Neural-network predictions for possibly hypothetical materials.

- trigonal divanadium nitride [P-3m1]: ML-DFT (PBEsol) bulk resistivity at room temperature 18.3 μΩ cm